Properties predicted by machine learning for materials that may not exist (not first-principles results).

crystal	space group	case	method	γ_surf [J m⁻²]
Hf2Mn2MoC5	Pc	(010) surface	ML-LDA	2.41
RuY2	No. 140	(110) slab	ML-PBEsol	1.12
Cd2Zn2Cs	No. 139	(101) slab	ML-r2SCAN+rVV10	0.51
CuBaGe	No. 187	(11-20) slab	ML-r2SCAN	0.73
Ge15MgTe16	No. 229	(211) slab	ML-r2SCAN	0.23
RuScN	No. 51	(102) slab	ML-r2SCAN	1.91
AlNb5Hf4C2N7	No. 186	(11-20) slab	ML-PBEsol	2.49
TiK2Te3O12	No. 166	(01-12) slab	ML-r2SCAN	1.01
LaGe2	Cmmm	(130) surface	ML-PBEsol	0.76
Tm6Te2S	No. 14	(110) slab	ML-r2SCAN	0.90
Al3MgNOF12	No. 8	(100) slab	ML-r2SCAN+rVV10	0.68
Cu2PtHo3	No. 164	(10-13) slab	ML-r2SCAN	1.24